Formula & Space group & Case & Theory & Remark & Result \\
\hline
GeRh3Sc4 & #166 & (01-18) surface plane & an ML model of the study of adsorption in HSE06 (starting from r2SCAN+rVV10's structures) & - & E_ads(O) from HSE06 -2.33 eV \\
Ca3InLaO6 & #167 & - & ML-HSE & - & electronic contribution to the dielectric constant 3.73 \\
Mg5S6Sc & #12 & - & ML-GGA-PBEsol & - & B_0 81 GPa \\
LuO6Tm3 & #35 & - & ML-r²SCAN & - & B_0 164 GPa \\
In0.25Al0.4375Ga0.3125N/In0.125Ga0.875N heterojunction on GaN(10−10) & - & - & ML-HSE06 + SOC & this method failed a lab check & valence band discontinuity ΔE_v (positive if higher in In0.25Al0.4375Ga0.3125N) -0.19 eV \\
Sr5In9 & R-3m & In and Sr on each other's sites, charge: 0 & ML-r²SCAN & - & energy required to interchange two atoms on nearby lattice sites 1.69 eV \\
tetragonal SnO2(101) covered by cubic LaRh2(111) & - & - & ML-r2SCAN+rVV10 with HSE06 band edges & this method failed a lab check & electron barrier height -0.27 eV \\
Al7B2N9 & Ibca & - & ML-r2SCAN+rVV10 & - & predicted band gap 3.04 eV \\